# Approximate values from a learned model for known or invented materials

We ran ML-r²SCAN on a (100)-oriented surface of cubic magnesium fluorozirconate and found that its ionization energy is 10.27 eV. We ran ML-r²SCAN on a (113)-oriented surface of TcWSiGe (Pmm2, no. 25) and found that its surface energy is 2.13 J/m2. When a pair of B_Nb and Nb_B antisite defects in Nb4BS4 (I4/mcm, no. 140) (charge: 0) is calculated with ML-r²SCAN, the energy to exchange two nearby atoms is 5.06 eV. We ran ML-r²SCAN on amorphous SiO2/HfO2 with a mixed-oxide dipole layer (75% In, 25% Mo) (remark: a learned potential made the glass; this method failed a lab check; the HfO2 is largely crystalline) and found that its threshold shift is -0.157 V. We ran ML-r²SCAN on PdAsS (P213) and found that its plasma frequency is 3.13 eV. We ran ML-r²SCAN on a niobium contact on Ga2AsSb(001) and found that its interface energy is 0.20 J/m². We ran ML-r²SCAN with HSE06 band edges on a NiZn contact on SiGe(110) (remark: this method failed a lab check) and found that its electron barrier is 0.63 eV. We ran an ML model of the study of a defect (r²SCAN, against HSE06's band edges) on substitutional niobium on the zirconium site (Nb_Zr) in Zr4SrN6 (Cmcm, no. 63) (remark: further charges may be stable) and found that its defect's formation energy in mid-gap, under the growth that favours it is -0.35 eV. We ran ML-r²SCAN with hybrid band edges on an a-Si0.8La0.2O1.9/InGaAs2 gate stack (remark: a learned potential made the glass; this method failed a lab check) and found that its electron barrier is 4.21 eV. We ran ML-r²SCAN+rVV10 with HSE06 band edges on Sb2AsS2(20-1)/LiAlGe(110) and found that its valence offset (film less substrate) is -0.36 eV. We ran an ML model of a dielectric-dependent hybrid + spin-orbit coupling on the junction between Ba0.5Pb0.5TiO3 and YAl0.5Sc0.5O3 on NdScO3(001) (remark: this method failed a lab check) and found that its electron barrier from the first layer into the second is 3.05 eV. When SnMgV2Te4 (I-42m, no. 121) is calculated with ML-r²SCAN+rVV10, the bulk modulus is 47.8 GPa. We ran ML-r²SCAN+U on Fe4SmNd3O12 (Pm, no. 6) (remark: without LO-TO splitting) and found that its top optical phonon is 662 cm-1. We ran ML-r²SCAN on the neutral tin vacancy (V_Sn) in Sc4Co3Si2Sn12 (P6_3mc, no. 186) (Sn-rich) and found that its defect formation energy is 0.23 eV. When substitutional fluorine on the tellurium site (F_Te) in MgAg2SiTe2Se2 (C2, no. 5) (in the growth that favours it most) is calculated with ML-r²SCAN+rVV10 with HSE06 band edges (remark: further charges may be stable), the formation energy with Fermi level in mid gap is 1.87 eV. When a-Al2O3 with a crystalline W3Ag metal gate is calculated with ML-r²SCAN (remark: a learned potential made the glass; this method failed a lab check), the effective work function is 4.36 eV. When Nb2Si3As (Cmcm, no. 63) is calculated with ML-r²SCAN, the shear modulus is 121 GPa. We ran ML-r²SCAN on a TaIr contact on SiGe(100) and found that its interface energy is 0.69 J/m². We ran ML-r²SCAN+rVV10 on C30H26CuV4O4 (P-1, no. 2) and found that its hole mass is 18.1 m_e. We ran ML-RPBE on a (001)-oriented surface of ZnY2 (P4/nmm, no. 129) and found that its adsorption energy of Cl by RPBE is -2.82 eV. We ran ML-r²SCAN with hybrid band edges on an a-GaO1.09N0.27/4H-SiC gate stack (remark: a learned potential made the glass; this method failed a lab check) and found that its electron barrier is -1.21 eV. We ran ML-r²SCAN+rVV10 on amorphous Ge33S51Te16 (remark: a learned potential made the glass) and found that its density is 3.46 g/cm³. When a V3Rh contact on AlGaN2(0001) is calculated with ML-r²SCAN, the interface energy is 0.90 J/m². When amorphous Al0.4Sc0.38Ga0.22O1.5 is calculated with ML-r²SCAN (remark: a learned potential made the glass), the static dielectric constant is 13.1. We ran ML-r²SCAN+rVV10 on a stack of two NiS monolayers (remark: this method failed a lab check) and found that its work of separation is 0.454 J/m². When amorphous Si0.15B0.77N0.08 (2.611 g/cm3) is calculated with ML-r²SCAN+rVV10 (remark: a learned potential made the glass), the formation energy is 0.11 eV/atom. We ran ML-r²SCAN+rVV10 with HSE06 band edges on Mg on Ga's site in Ga4AlSb5 (R3m) (remark: further charges may be stable) and found that its transition level above valence band (0/-1) is 0.01 eV. When W2In4Al3Nb3O26 (C2/m, no. 12) is calculated with ML-r²SCAN, the electronic permittivity is 4.84. When the junction between SrSn0.5Ti0.5O3 and Sr0.5Pb0.5ZrO3 on BaTiO3(001) is calculated with an ML model of a dielectric-dependent hybrid + spin-orbit coupling (remark: this method failed a lab check), the hole barrier from the first layer into the second is -1.18 eV. When Cr18HgB35 (P3m1, no. 156) is calculated with ML-vdW-DF3-opt2, the energy of formation is -0.41 eV/atom. We ran ML-r²SCAN on a (210)-oriented surface of Ti3Ge (Pm-3n, no. 223) and found that its surface energy is 1.88 J/m2. We ran ML-r²SCAN on GaScMgO4 (P2/m, no. 10) (remark: without LO-TO splitting) and found that its top optical phonon is 701 cm-1.